Estimates for ideal, clean interfaces

crystal & method & remark & result \\
\hline
NaYS₂(0001) grown on La₃TaO₇(110) & surrogate r²SCAN+rVV10 & - & work of interfacial separation 1.85 J m⁻² \\
Bi₂Al₄O₉(100) grown on LaInO₃(100) & surrogate r²SCAN+rVV10 & - & work of interfacial separation 0.61 J m⁻² \\
Pb(100) grown on Bi₂O₃(101̄) & surrogate r²SCAN+rVV10 & this method failed a lab check: work of separation & work of interfacial separation 0.38 J m⁻² \\
TaP(101) grown on δ-NbN(100) & surrogate r²SCAN+rVV10 & - & work of interfacial separation 2.44 J m⁻² \\
Pm-3m HfIr3(110) on Pm-3m CsHgF3(110) & surrogate r²SCAN+rVV10 & this method failed a lab check: work of separation & work of interfacial separation 2.75 J m⁻² \\
Be(101̄0) grown on Cr₃C(010) & surrogate r²SCAN+rVV10 & - & work of interfacial separation 5.23 J m⁻² \\
TbMg(100) grown on Nb₅Se₄(110) & surrogate r²SCAN+rVV10 & - & work of interfacial separation 2.14 J m⁻² \\
R-3m NaHoS2(10-14) on Fm-3m KF(100) & surrogate r²SCAN+rVV10 & - & work of interfacial separation 0.44 J m⁻² \\
Ta₂AlC(0001) grown on V₃B₂(110) & surrogate r²SCAN+rVV10 & - & work of interfacial separation 5.9 J m⁻² \\
ScGe(010) grown on Ti₅Se₄(100) & surrogate r²SCAN+rVV10 & - & work of interfacial separation 0.81 J m⁻² \\
YGe(001) grown on CoSn₂(110) & surrogate r²SCAN+rVV10 & - & work of interfacial separation 1.89 J m⁻² \\
Mg-terminated KMgF₃(001) (cubic perovskite structure) with a Ca(001) overlayer & surrogate r²SCAN+rVV10 & this method failed a lab check: a work of adhesion's change between two substrates & work of separation (WoS) 0.42 J m⁻² \\
P63/mmc Re(0001) on Fd-3m TiW(100) [bcc (100)] & surrogate r²SCAN+rVV10 & - & work of interfacial separation 4.85 J m⁻² \\
YGe₃(010) grown on cubic ZnS(110) & surrogate r²SCAN+rVV10 & this method failed a lab check: work of separation & work of interfacial separation 1.33 J m⁻² \\
P63/mmc Ti2GaC(0001) on Im-3m Cs(110) & surrogate r²SCAN+rVV10 & - & work of interfacial separation 0.75 J m⁻² \\
TiN(100) grown on TbMg(100) & surrogate r²SCAN+rVV10 & - & work of interfacial separation 2.05 J m⁻² \\